These calculated values have been blurred a little, so none is exact

approximate HSE06 predicts that one Si atom in place of a host Hf atom with the Nb-on-Hf substitution as its nearest neighbour in monoclinic HfO2 (remark: some electrons of Si_Hf(-2) may be the host's own) has an equilibrium binding energy at the conduction band's bottom of -0.23 eV.
approximate HSE06 gives a complex of Al occupying one Mg site and a vacancy left by a missing Mg atom at nearest-neighbour separation in rock-salt MgO an energy of the +2/+1 transition above the valence band top of -0.02 eV.
approximate HSE06 gives the Be_Ga-In_Ga complex in wurtzite GaN (P63mc) a E(0/-1) − E_VBM of 0.11 eV.
approximate HSE06 gives Sb_Si–V_Si pair in charge state 0 in SiC (3C, unpaired electrons: 1) an activation energy for migration (in all three dimensions) of 5.37 eV.
approximate HSE06 predicts that a complex of gallium in place of one hafnium atom and magnesium at a hafnium site in HfZrO4 (Pc) (an ordered alloy) (remark: the host may rearrange around Ga_Hf–Mg_Hf(+2); the host may rearrange around Ga_Hf–Mg_Hf(+1)) has a distance of the +2/+1 level below the conduction band of 5.17 eV.
approximate HSE06 gives a Cr atom at an interstitial site beside In on the Si site in c-Si a binding energy with pair and constituents neutral of 2.2 eV.
approximate HSE06 predicts that a V_C vacancy beside a phosphorus atom occupying a carbon site in diamond has an energy lowering upon pairing, P_C(+1) + v_C(-1) → P_C–v_C(0) of 5.46 eV.
approximate HSE06 predicts that Al on Sc's site next to interstitial H in bixbyite Sc2O3 (remark: Al_Sc–H_i(-1) is lower with its parts further apart) has a binding energy (positive if they attract) (Al_Sc(0) + H_i(-1) → Al_Sc–H_i(-1)) of -0.14 eV.
approximate HSE06 predicts that substitutional Si on the Ga site and an empty O lattice site on neighbouring sites in monoclinic Ga2O3 has a binding energy of the neutral pair of -0.48 eV.
approximate HSE06 gives F in place of one O atom next to a vacancy on the O site in α-Al2O3 a complex binding energy, F_O(-1) + v_O(0) → F_O–v_O(-1) of 1.97 eV.
approximate r2SCAN gives Ca atom at an interstitial site [+2] in GeO2 (P3121) (α-quartz) a hopping barrier for long-range diffusion (along [0 0 1]) of 0.03 eV.
approximate HSE06 gives the Sn_Si-O_i pair in quartz (SiO2) (P3221) a transition level above valence band (+1/0) of 1.83 eV.
approximate HSE06 gives the Al-on-Si substitution and Ti on the Hf sublattice on neighbouring sites in hafnon (HfSiO4) a transition level below conduction band (0/-1) of 6.12 eV.
approximate HSE06 gives Bi on Ge's site next to P on Ge's site in diamond-cubic Ge (Fd-3m) a location of ε(+2/0) above the valence band edge of 0.36 eV.
approximate HSE06 gives a single C atom replacing O immediately neighbouring Ta on the Zr sublattice in monoclinic ZrO2 (P21/c) a pair binding energy for a Fermi level at mid-gap of -0.59 eV.
approximate HSE06 gives C on N's site next to Zr on Al's site in wurtzite AlN (remark: at or just beyond a band edge in HSE06) a location of ε(-1/-2) above the valence band edge of 5.98 eV.